Estimates, from a fitted model

ML-estimated formation enthalpy [eV per atom]
IrO3 (iridium trioxide): -0.60
nickel phosphide NiP15: -0.15
Cu2Te5S5: -0.06
I6Rb2Ti: -1.3
Nb2C (niobium subcarbide): -0.60
Fe-Co compound FeCo8: -0.03
tin arsenide Sn3As5: -0.08
LuInI2O2: -2.1